Approximate values from a learned model for materials that may not exist (not simulated directly):

Q: What does ML-r²SCAN with HSE06 band edges give for ScGe on GaN(10-10) (remark: this method failed a lab check)?
A: The Schottky barrier to the conduction band is 0.88 eV.

Task: estimate the ML-r²SCAN with HSE06 band edges result for PtGa2 on AlP(001) (remark: this method failed a lab check).
Answer: Schottky barrier to the conduction band 0.87 eV

Task: estimate the ML-r²SCAN with HSE06 band edges result for c-BN (110) covered by Co (remark: this method failed a lab check).
Answer: Schottky barrier to the conduction band 3.08 eV

Q: What does ML-r²SCAN with HSE06 band edges give for SiGe (100) covered by Mo3Os (remark: this method failed a lab check)?
A: The Schottky barrier to the conduction band is 0.69 eV.